Learned estimates of DFT results for possibly hypothetical materials.

| Formula | Functional | Remark | Formation energy per atom (E_form) [eV per atom] |
|---|---|---|---|
| B37C13Te16H34 glass (1.583 g/cm3) | ML-r²SCAN+rVV10 | a learned potential made the glass | 0.06 |
| Si0.43Y0.26Al0.24B0.07O1.205N0.34 glass | ML-r²SCAN+rVV10 | a learned potential made the glass | -2.79 |
| Hf10B9N81 glass | ML-r2SCAN | a learned potential made the glass | -0.80 |
| Y0.87Al0.13O0.261N0.826 glass | ML-r²SCAN+rVV10 | a learned potential made the glass | -2.10 |
| (B2O3)0.242(SiO2)0.398(ZrO2)0.36 glass | ML-r²SCAN+rVV10 | a learned potential made the glass | -2.99 |
| (SiO2)0.713(B2O3)0.131(P2O5)0.119(SrO)0.037 glass | ML-r²SCAN+rVV10 | a learned potential made the glass | -2.75 |
| amorphous Hf63B32Al5 oxide | ML-r²SCAN+rVV10 | a learned potential made the glass | -3.36 |
| Zr12Si75B13 glass | ML-r2SCAN | a learned potential made the glass | 0.12 |
| glassy Fe54Co29Al17 | ML-r2SCAN | a learned potential made the glass | -0.04 |
| Ti34As15Te21S30 glass | ML-r²SCAN+rVV10 | a learned potential made the glass | -0.78 |
| (Nb2O5)0.523(Bi2O3)0.279(HfO2)0.198 glass | ML-r²SCAN+rVV10 | a learned potential made the glass | -2.59 |
| glassy Co75K23Sr2 | ML-r2SCAN | a learned potential made the glass | 0.20 |
| amorphous Hf69Si31 oxynitride with 22% N | ML-r²SCAN+rVV10 | a learned potential made the glass | -3.00 |
| glassy Ni56Co19Ge25 | ML-r2SCAN | a learned potential made the glass | -0.10 |
| Ge63Si9Sb6Te22 glass | ML-r²SCAN+rVV10 | a learned potential made the glass | 0.14 |
| glassy Ti35Zr21Ni18P26 | ML-r2SCAN | a learned potential made the glass | -0.78 |
| glassy Nb65Zr24B11 | ML-r2SCAN | a learned potential made the glass | 0.05 |
| Co67B27N6 glass | ML-r2SCAN | a learned potential made the glass | 0.02 |
| (Ta2O5)0.657(Al2O3)0.248(ZrO2)0.095 glass | ML-r²SCAN+rVV10 | a learned potential made the glass | -3.09 |
| amorphous As51P49 oxynitride with 65% N | ML-r²SCAN+rVV10 | a learned potential made the glass | -1.00 |
| (In2O3)0.455(SiO2)0.374(Ta2O5)0.171 glass | ML-r²SCAN+rVV10 | a learned potential made the glass | -2.39 |
| P13Te21Se8S58 glass | ML-r²SCAN+rVV10 | a learned potential made the glass | 0.01 |
| (SiO2)0.647(B2O3)0.198(CaO)0.156 glass | ML-r²SCAN+rVV10 | a learned potential made the glass | -2.88 |
| (Al2O3)0.45(Nb2O5)0.45(P2O5)0.1 glass | ML-r²SCAN+rVV10 | a learned potential made the glass | -2.94 |
| In15Sb20Te65 glass | ML-r²SCAN+rVV10 | a learned potential made the glass | -0.11 |
| amorphous Ga45Se24Te31 | ML-r²SCAN+rVV10 | a learned potential made the glass | -0.40 |
| In–Mg–O glass (23 at.% In, 21.2 at.% Mg and 55.8 at.% O) | ML-r²SCAN+rVV10 | a learned potential made the glass | -2.22 |
| amorphous Al54W46 oxide | ML-r²SCAN+rVV10 | a learned potential made the glass | -2.64 |
| amorphous Si64Ti27Zr9 oxynitride with 30% N | ML-r²SCAN+rVV10 | a learned potential made the glass | -2.47 |
| (HfO2)0.586(Ta2O5)0.274(BaO)0.14 glass | ML-r²SCAN+rVV10 | a learned potential made the glass | -3.41 |
| (CaO)0.596(MgO)0.281(In2O3)0.124 glass | ML-r²SCAN+rVV10 | a learned potential made the glass | -2.65 |
| amorphous Se77La23 oxide | ML-r²SCAN+rVV10 | a learned potential made the glass | -1.68 |